Machine-learning estimates, not calculations

compound, theory, remark, work of separation [J/m²]
bcc Cs(110) deposited on rhombohedral Ca2PI(0001), estimated r²SCAN+rVV10, this method failed a lab check: work of separation, 0.29
tetragonal Nb3B2(100) deposited on cubic Mg2Ge(111), estimated r²SCAN+rVV10, this method failed a lab check: work of separation, 2.24
413 MAX phase AlTi4N3(0001) deposited on cubic ThN(100), estimated r²SCAN+rVV10, -, 2.34
P42/mnm Ti2N(111) on Pnma GeS(100), estimated r²SCAN+rVV10, this method failed a lab check: work of separation, 2.59